All values below are estimates from a machine-learned model of what the named method would give, not calculations or measurements. Some random noise has been added.

Next is substitutional Ru on the Ge site immediately neighbouring Y occupying one Si site in SiGe (F-43m), where surrogate HSE06 puts the pair stabilization energy (energy saved by combining two neutral defects into a neutral complex) at 1.8 eV.
The value we adopt for the surrogate r2SCAN dopant segregation energy (positive if the dopant prefers the semiconductor interior to every interface site) of one Ga atom in place of a host Si atom at the interface that Si(001) forms with YH2 (remark: an idealized interface) is about -0.7 eV.
Method: surrogate HSE06; property: pair binding strength (energy by which the neutral pair lies below its separate neutral constituents); structure: a defect pair in cubic BN with the Cl-on-N substitution next to the Al interstitial; value: -0.3 eV.
We consider the 1NN complex of interstitial Ru with the Sr-on-Ge substitution in germanium, for which the surrogate HSE06 pair dissociation energy (energy needed to split the neutral pair into isolated neutral defects) is 2.2 eV.
Checked the surrogate HSE06 neutral complex binding energy for B at a site normally held by W adjacent to an empty Se lattice site in bulk 2H-WSe2 and got 1.4 eV.
Result for V-ended aluminium diboride-type VB2(0001) coated with Bi(0001), with C at a dose of 8.1e14 cm^-2 at the boundary (remark: not checked against measurements), surrogate r2SCAN level, impurity-modified work of separation: about 0.8 J/m2.
The surrogate r2SCAN data give the work of separation for the Cr(110)/LiCl(001) (rock salt structure) stack with 9.7 atoms/nm² of N between the layers (remark: not checked against measurements) as 0.18 J/m².
The surrogate HSE06 value of the binding energy (neutral pair relative to its separate neutral parts, positive if bound) for an interstitial Hf atom with C on the O sublattice as its nearest neighbour in zircon, ZrSiO4 is 6.9 eV.
